SnPd2As(10-10) slab (space group P-6m2) by ML-RPBE → H adsorption energy (RPBE) 0.02 eV